crystal, symmetry, functional, shear modulus [GPa]
Ga₃AsS₃, "R3m, no. 160", ML-r2SCAN+rVV10, 35.0